Crystal	Space group	Case	Method	Result
tetragonal KSr$_5$Ti$_4$TaVN$_{12}$	P4mm, no. 99	-	ML-r2SCAN	bulk modulus B 122 GPa
(210) cubic Ra$_2$VS$_4$ surface	F$\bar{4}$3m, no. 216	from the bulk band edges	ML-HSE06	VBM depth below vacuum 4.73 eV
cubic Nb$_2$InSnO$_6$	Fm$\bar{3}$m, no. 225	-	ML-r2SCAN	shear modulus G 55 GPa
ScGaO2	P-3	-	ML-r2SCAN	Drude plasma frequency calculated with r2SCAN 2.88 eV